Wherever a method is named below, the value is a machine-learned estimate of what it would give, not a calculation or measurement. Some random noise has been added.

What does ML-estimated r2SCAN give for the interfacial dopant segregation energy of the PdSn₄ (relaxed from COD 1536196)/Si(110) heterointerface hosting a single magnesium atom replacing Si (remark: an idealized interface)? -2.21 eV.
ML-estimated r2SCAN+rVV10 interfacial work of separation (both surfaces relaxed, impurity retained by the one that binds it more strongly) for Ag(111) deposited over 12.1 atoms/nm² of sulfur on MoB(112) (α-MoB structure) (remark: this method has passed no lab check, and failed one on pairs that react): 1.0 J/m².
In the case of one selenium atom in place of a host Si atom at the Si(100) face beneath a layer of Ta₂AlC (MAX phase) (remark: an idealized interface), the segregation energy from ML-estimated r2SCAN is about -2.13 eV.
Within the ML-estimated HSE06 approximation, the pair binding energy (neutral pair from neutral constituents, energy released on pairing) for the vacancy–F complex (V_{O}–F_{i}) in Si2N2O (disilicon dinitride oxide) (No. 36) takes the value 5.93 eV.
The relaxed separation work obtained with ML-estimated r2SCAN for Au(111) in contact with K-terminated KMgF₃(001) (cubic perovskite structure) across an interface containing 12.7 atoms of silicon per square nanometre (remark: not checked against measurements) is 0.1 J/m².
What does ML-estimated r2SCAN give for the segregation energy per atom (most stable interface position minus a position inside the semiconductor) of the germanium-on-Si substitution at the amorphous Ga₂O₃/Si(100) interface (remark: an idealized interface; a learned potential made the glass)? 0.2 eV.
ML-estimated r2SCAN interface segregation energy (lowest-energy interface site minus semiconductor bulk site) for nitrogen substituting for Si at the boundary between Si(110) and a film of IrSi (remark: an idealized interface): -1.7 eV.
We report the ML-estimated HSE06 pair binding energy for neutral pair from neutral constituents (positive if bound) for Be on Ge's site next to Na on Si's site in zinc-blende SiGe (F-43m, an ordered alloy) as 1.6 eV.
Property: work of separation after relaxation; system: the Ag(001)/MgF₂(110) (rutile structure) interface after the addition of sulfur at 6.1 atoms per nm² (remark: not checked against measurements); ML-estimated r2SCAN value: 0.3 J/m².
With exchange and correlation described by ML-estimated r2SCAN+rVV10, the relaxed work of separation (impurity left on the energetically preferred surface) for an interface holding boron at a dose of 4.5e14 cm^-2 between Mo(110) and Sr-terminated SrHfO₃(101) (orthorhombic perovskite structure) (remark: this method failed a lab check: a work of adhesion's change between two substrates) is 2.0 J/m².
Within the ML-estimated HSE06 approximation, the binding energy of the complex for neutral defects (positive means attraction) for the In_Si–Y_Si center in diamond cubic Si takes the value about 1.2 eV.
Within the ML-estimated HSE06 approximation, the pair binding energy (> 0 is attractive) for neutral defects for substitutional Ca complexed with substitutional Cr (CaSi–CrSi) in Si (elemental silicon) takes the value about 2.45 eV.
Density functional theory with ML-estimated HSE06 puts the overall binding energy for a monovacancy with one Te and two Se substituted in its first shell in silicon (remark: all defects neutral) at 8.3 eV.
This section concerns diamond-cubic Ge (Fd-3m) containing the carbon interstitial attached to a single As3V defect, whose trap binding energy (last interstitial only, all species neutral, positive if trapped) in ML-estimated HSE06 is 1.40 eV.
Note on a single nitrogen interstitial sitting between the YGa₆ film and the Si(111) surface (remark: an idealized interface): segregation energy per dopant atom with ML-estimated r2SCAN is -2.7 eV.
The ML-estimated r2SCAN data give the interface segregation energy for iron at an interstitial site at the interface of Zr₅Ge₃ (Mn5Si3 type) on Ge(111) (remark: an idealized interface) as about -2.9 eV.
